A fitted model's guesses for known or invented materials (not simulated directly)

[ML-r²SCAN+rVV10 with HSE06 band edges] V(110) deposited on SiO2(101) (α-cristobalite type): n-SBH = 3.2 eV
[ML-r²SCAN+rVV10 with HSE06 band edges] TiN(001) on LaAlO3(10−14) (rhombohedral perovskite structure): n-SBH = 0.8 eV
[ML-r²SCAN+rVV10 with HSE06 band edges] NiAl(110) on CaTiO3(001) (orthorhombic perovskite structure): n-SBH = 0.1 eV
[ML-r²SCAN+rVV10 with HSE06 band edges] RuAl(110) deposited on zircon-type YPO4(100): n-SBH = 3.6 eV
[ML-r²SCAN+rVV10 with HSE06 band edges] Ir(001) deposited on spinel-type ZnAl2O4(001): n-SBH = 3.0 eV
[ML-r²SCAN+rVV10 with HSE06 band edges] NiAl(110) deposited on Al2O3(01−12) (corundum type): n-SBH = 3.9 eV
[ML-r²SCAN+rVV10 with HSE06 band edges] CoAl(110) deposited on zircon-type ScPO4(100): n-SBH = 2.1 eV
[ML-r²SCAN+rVV10 with HSE06 band edges] Na(110) deposited on monoclinic tungsten trioxide-type WO3(001): n-SBH = 0.0 eV
[ML-r²SCAN+rVV10 with HSE06 band edges] W(110) deposited on antifluorite-type Li2O(110): n-SBH = 2.9 eV
[ML-r²SCAN+rVV10 with HSE06 band edges] Cr(110) deposited on rutile-type SnO2(101): n-SBH = -0.4 eV
[ML-r²SCAN+rVV10 with HSE06 band edges] Ir(001) on SrF2(110) (fluorite structure): n-SBH = 4.5 eV
[ML-r²SCAN+rVV10 with HSE06 band edges] Pd(111) on YOF(0001) (rhombohedral oxyfluoride structure): n-SBH = 3.8 eV
[ML-r²SCAN+rVV10 with HSE06 band edges] Ir(001) deposited on β-YF3-type YF3(111): n-SBH = 4.8 eV
[ML-r²SCAN+rVV10 with HSE06 band edges] Pt(111) on ZrSiO4(101) (zircon structure): n-SBH = 4.1 eV
[ML-r²SCAN+rVV10 with HSE06 band edges] Y(0001) deposited on orthorhombic perovskite-type LaScO3(001): n-SBH = 1.2 eV
[ML-r²SCAN+rVV10 with HSE06 band edges] Al(111) deposited on Zr-ended orthorhombic perovskite-type SrZrO3(010): n-SBH = 1.3 eV
[ML-r²SCAN+rVV10 with HSE06 band edges] Pd(111) deposited on K2NiF4-type Sr2TiO4(001): n-SBH = 1.5 eV
[ML-r²SCAN+rVV10 with HSE06 band edges] CuPd(110) deposited on SiO2(001) (α-cristobalite type): n-SBH = 3.7 eV
[ML-r²SCAN+rVV10 with HSE06 band edges] Sn(100) deposited on rock salt-type LiF(110): n-SBH = 6.1 eV
[ML-r²SCAN+rVV10 with HSE06 band edges] Zr(0001) on Al2O3(11−20) (corundum structure): n-SBH = 2.8 eV
[ML-r²SCAN+rVV10 with HSE06 band edges] CuPd(110) deposited on rock salt-type BaO(001): n-SBH = 1.8 eV
[ML-r²SCAN+rVV10 with HSE06 band edges] Sn(100) deposited on In2O3(0001) (corundum type): n-SBH = -0.5 eV
[ML-r²SCAN+rVV10 with HSE06 band edges] La(111) deposited on monazite-type LaPO4(001): n-SBH = 2.0 eV
[ML-r²SCAN+rVV10 with HSE06 band edges] Co(0001) deposited on Ti-ended tetragonal perovskite-type PbTiO3(100): n-SBH = 0.8 eV